At the ML-HSE06 level, Ba5Nb2O10 (Cmc2_1) shows an estimated energy band gap of 4.12 eV.

According to ML-HSE06, NaZr2TiAl2ZnN7 (I-42m) has an estimated energy band gap of 2.44 eV.

At the ML-HSE06 level, Pa8SeI16O7 (P-1) shows an estimated energy band gap of 1.48 eV.

According to ML-HSE06, KLi2Al3AsP3 (Imm2) has an estimated energy band gap of 1.94 eV.

At the ML-HSE06 level, Si2GeSe3S3 (P6_3/m) shows an estimated energy band gap of 2.48 eV.

According to ML-HSE06, MnGe16MoSi6O48 (P1) has an estimated energy band gap of 2.50 eV.

According to ML-HSE06, Sn2P3O10 (P2_1/m) has an estimated energy band gap of 0.20 eV.

According to ML-HSE06, Sr3Ca3MgBiRh (Immm) has an estimated energy band gap of 0.00 eV.

According to ML-HSE06, HgBi6SeS10 (Pmm2) has an estimated energy band gap of 1.33 eV.

According to ML-GW (G0W0@r²SCAN), Sr3SO6 (P-6m2) has an estimated energy band gap of 5.54 eV.

According to ML-HSE06, Ba3Y2NdTe9 (P-3m1) (remark: 4f levels left out) has an estimated energy band gap of 0.00 eV.

At the ML-HSE06 level, Ag2HgZn2 (P4/mbm) shows an estimated energy band gap of 0.00 eV.

According to ML-HSE06, RbTlMgPbO4 (P2_1) has an estimated energy band gap of 3.27 eV.

According to ML-G0W0 with spin-orbit coupling, AcNb3O9 (Cmcm) has an estimated energy band gap of 3.67 eV.

At the ML-HSE06 level, Li2Si4O9 (Pca2_1) shows an estimated energy band gap of 7.06 eV.

According to ML-HSE06, C2H10Li2F2O8S2 (C2/c) has an estimated energy band gap of 8.30 eV.

At the ML-evGW0 level, Al6In4Sb5P5 (I-42d) shows an estimated energy band gap of 1.80 eV.

At the ML-HSE06 level, Na3WF8 (C2/c) shows an estimated energy band gap of 2.58 eV.

According to ML-HSE06, WCrAsO (P4/nmm) has an estimated energy band gap of 0.00 eV.

According to ML-HSE06, Sc4Cu3H16Pt (Imm2) has an estimated energy band gap of 0.00 eV.

At the ML-G0W0 with spin-orbit coupling level, KNaLaSe2O10 (P-1) shows an estimated energy band gap of 4.32 eV.

At the ML-HSE06 level, Cs3KF4 (P3m1) shows an estimated energy band gap of 7.15 eV.

At the ML-HSE06 level, LaAuSbS (Immm) shows an estimated energy band gap of 0.00 eV.

According to ML-DD-RSH-CAM with spin-orbit coupling, Li3Cd4CuSi4S12 (P1) has an estimated energy band gap of 3.67 eV.

According to ML-HSE06, Dy2Cu2Se3O (P2_1) (remark: 4f levels left out) has an estimated energy band gap of 2.30 eV.

According to ML-HSE06, Ti2In3S8 (P-1) has an estimated energy band gap of 0.90 eV.

At the ML-HSE06 level, As7Te7Cl6F (R3) shows an estimated energy band gap of 1.80 eV.

At the ML-DD-r²SCANH with spin-orbit coupling level, K2HgCl4 (Fd-3m) shows an estimated energy band gap of 5.64 eV.

At the ML-HSE06 level, NiCr3(PO4)6 (P1) shows an estimated energy band gap of 0.87 eV.

According to ML-HSE06, MoSeNH (P3m1) has an estimated energy band gap of 1.63 eV.

According to ML-HSE06, Li8Ge2TeSe7 (Pm) has an estimated energy band gap of 2.43 eV.

According to ML-PBE0, Ba6SrIr(BO3)6 (R-3) has an estimated energy band gap of 2.73 eV.